Values estimated by a neural network:

We ran ML-r²SCAN on Hf2Co2In (P4/mbm) and found that its plasma frequency ωp is 2.76 eV.

We ran ML-r²SCAN+rVV10 on NdCd (110)/Cu3NbS4 (110) (remark: this method failed a lab check) and found that its ideal work of separation (W_sep) is 1.67 J/m².

We ran ML-r²SCAN+U on Sb2CuFeO6 (C2/m) and found that its hole mass is 4.7 mₑ.

When HfSiS (001)/LaSF (001), coincidence cell 2 is calculated with ML-r²SCAN+rVV10 (remark: this method failed a lab check), the ideal work of separation (W_sep) is 0.43 J/m².

When the Nb0.9Al0.1O2.4/InGaAs2 interface is calculated with ML-r²SCAN with hybrid band edges (remark: a learned potential made the glass; this method failed a lab check), the conduction-band offset ΔEc (barrier for electrons) is 1.47 eV.

We ran ML-r²SCAN on Sr2YZn6Co6 (P4mm) and found that its plasma frequency ωp is 3.05 eV.

When the (010) face of Hf2SnW4O16 (C2/c) is calculated with an ML model of the study of adsorption in HSE06+D4 (starting from r²SCAN's structures), the H2O adsorption energy (HSE06+D4) is -1.14 eV.

When Nb6C5 on SiGe(001) is calculated with ML-r²SCAN with HSE06 band edges (remark: this method failed a lab check), the n-type Schottky barrier is 0.57 eV.